Na2Re3As2SeS8 [R-3m], (01-12) surface, from the bulk band edges
functional: ML-r²SCAN
ionization energy: 4.98 eV

Tl2ZnGeS4 [I-42m]
functional: ML-r2SCAN+rVV10
hole mass: 0.64 m_e

Ca3WO6(001) deposited on YAlO3(001)
functional: ML-r2SCAN+rVV10
remark: this method failed a lab check
work of separation: 2.23 J/m²

NaRhSe2 [P-3m1]
functional: ML-r²SCAN
bulk modulus: 58 GPa

Rb2Ti2O5 [C2/m], (001) surface
functional: ML-r²SCAN
ionization energy: 4.99 eV

non-crystalline Al2O3-TiO2-SiO2-La2O3 (molar ratio 25:46.2:25.6:3.2)
functional: ML-r2SCAN+rVV10
remark: a learned potential made the glass
density: 3.43 g/cm³

Er/Cd2SeTe(001)
functional: ML-r²SCAN
interface energy: -2.60 J/m²

non-crystalline La0.61Zr0.39O0.68N0.68
functional: ML-r²SCAN
remark: a learned potential made the glass
static dielectric constant: 28.1